# Machine-learning estimates for materials that may not exist (not calculations)

According to ML-r2SCAN with HSE06's shift, amorphous Ti56Zr28Nb16 oxide (remark: a learned potential made the glass; this method failed a lab check) has an estimated Tauc band gap of 4.13 eV.

According to ML-r2SCAN with HSE06's shift, Hf0.68Si0.22B0.1O1.645N0.203 glass (remark: a learned potential made the glass; this method failed a lab check) has an estimated Tauc band gap of 4.71 eV.

At the ML-r2SCAN with HSE06's shift level, Hf0.51Zr0.29La0.2O1.734N0.111 glass (remark: a learned potential made the glass; this method failed a lab check) shows an estimated Tauc band gap of 4.38 eV.

At the ML-r2SCAN with HSE06's shift level, 74Ta2O5–26Na2O glass (mol%) (remark: a learned potential made the glass; this method failed a lab check) shows an estimated Tauc band gap of 4.69 eV.

According to ML-r2SCAN with HSE06's shift, amorphous Ga90Lu10 oxide (remark: a learned potential made the glass; this method failed a lab check) has an estimated Tauc band gap of 3.51 eV.

At the ML-r2SCAN with HSE06's shift level, 47Al2O3–48.5TiO2–4.5P2O5 glass (mol%) (remark: a learned potential made the glass; this method failed a lab check) shows an estimated Tauc band gap of 4.32 eV.

According to ML-r2SCAN with HSE06's shift, 86HfO2–14WO3 glass (mol%) (remark: a learned potential made the glass; this method failed a lab check) has an estimated Tauc band gap of 4.22 eV.

At the ML-r2SCAN with HSE06's shift level, Sb24As25S40Se11 glass (remark: a learned potential made the glass; this method failed a lab check) shows an estimated Tauc band gap of 1.52 eV.

According to ML-r2SCAN with HSE06's shift, amorphous Ta44Si38Ge18 oxide (remark: a learned potential made the glass; this method failed a lab check) has an estimated Tauc band gap of 5.15 eV.

According to ML-r2SCAN with HSE06's shift, 44.9Bi2O3–55.1GeO2 glass (mol%) (remark: a learned potential made the glass; this method failed a lab check) has an estimated Tauc band gap of 3.69 eV.

According to ML-r2SCAN with HSE06's shift, Zr0.7Hf0.3O1.128N0.581 glass (remark: a learned potential made the glass; this method failed a lab check) has an estimated Tauc band gap of 3.32 eV.

According to ML-r2SCAN with HSE06's shift, Si0.91Y0.09O1.146N0.539 glass (remark: a learned potential made the glass; this method failed a lab check) has an estimated Tauc band gap of 5.16 eV.

According to ML-r2SCAN with HSE06's shift, Si55In5Se25S15 glass (remark: a learned potential made the glass; this method failed a lab check) has an estimated Tauc band gap of 1.58 eV.

At the ML-r2SCAN with HSE06's shift level, 43.8ZrO2–34.8GeO2–12.4Nb2O5–9SiO2 glass (mol%) (remark: a learned potential made the glass; this method failed a lab check) shows an estimated Tauc band gap of 4.64 eV.

According to ML-r2SCAN with HSE06's shift, Ge27Sb12Se33Te28 glass (remark: a learned potential made the glass; this method failed a lab check) has an estimated Tauc band gap of 0.89 eV.

According to ML-r2SCAN with HSE06's shift, Si0.87Zr0.13O1.53N0.313 glass (remark: a learned potential made the glass; this method failed a lab check) has an estimated Tauc band gap of 4.73 eV.

According to ML-r2SCAN with HSE06's shift, 37.9La2O3–34.5PbO–27.6HfO2 glass (mol%) (remark: a learned potential made the glass; this method failed a lab check) has an estimated Tauc band gap of 3.28 eV.

According to ML-r2SCAN with HSE06's shift, 87.6P2O5–9.5ZnO–2.9Nb2O5 glass (mol%) (remark: a learned potential made the glass; this method failed a lab check) has an estimated Tauc band gap of 5.39 eV.

At the ML-r2SCAN with HSE06's shift level, Te20As14Se66 glass (remark: a learned potential made the glass; this method failed a lab check) shows an estimated Tauc band gap of 1.12 eV.

At the ML-r2SCAN with HSE06's shift level, amorphous S21Se79 (remark: a learned potential made the glass; this method failed a lab check) shows an estimated Tauc band gap of 1.61 eV.

According to ML-r2SCAN with HSE06's shift, amorphous Sn64Sb17Sc11Zn8 oxide (remark: a learned potential made the glass; this method failed a lab check) has an estimated Tauc band gap of 2.57 eV.

At the ML-r2SCAN with HSE06's shift level, Sb33Ge3Te48Se16 glass (remark: a learned potential made the glass; this method failed a lab check) shows an estimated Tauc band gap of 0.75 eV.

At the ML-r2SCAN with HSE06's shift level, Hf0.64Sc0.36O0.728N0.728 glass (remark: a learned potential made the glass; this method failed a lab check) shows an estimated Tauc band gap of 3.22 eV.

At the ML-r2SCAN with HSE06's shift level, amorphous Hf45Nb27Ta20Si8 oxide (remark: a learned potential made the glass; this method failed a lab check) shows an estimated Tauc band gap of 4.45 eV.

According to ML-r2SCAN with HSE06's shift, Ge5Se44Te51 glass (remark: a learned potential made the glass; this method failed a lab check) has an estimated Tauc band gap of 0.73 eV.

At the ML-r2SCAN with HSE06's shift level, Hf0.51Y0.49O0.464N0.861 glass (remark: a learned potential made the glass; this method failed a lab check) shows an estimated Tauc band gap of 2.99 eV.

At the ML-r2SCAN with HSE06's shift level, 30.4In2O3–55.1ZnO–14.5Ta2O5 glass (mol%) (remark: a learned potential made the glass; this method failed a lab check) shows an estimated Tauc band gap of 3.05 eV.

According to ML-r2SCAN with HSE06's shift, Hf0.54Sc0.46O1.038N0.488 glass (remark: a learned potential made the glass; this method failed a lab check) has an estimated Tauc band gap of 3.59 eV.

At the ML-r2SCAN with HSE06's shift level, Al0.68W0.32O1.49N0.327 glass (remark: a learned potential made the glass; this method failed a lab check) shows an estimated Tauc band gap of 3.83 eV.

According to ML-r2SCAN with HSE06's shift, 81GeO2–19Al2O3 glass (mol%) (remark: a learned potential made the glass; this method failed a lab check) has an estimated Tauc band gap of 4.53 eV.

At the ML-r2SCAN with HSE06's shift level, Si16Sb22Ag3Te59 glass (remark: a learned potential made the glass; this method failed a lab check) shows an estimated Tauc band gap of 0.83 eV.

According to ML-r2SCAN with HSE06's shift, 36La2O3–34Al2O3–30Nb2O5 glass (mol%) (remark: a learned potential made the glass; this method failed a lab check) has an estimated Tauc band gap of 4.72 eV.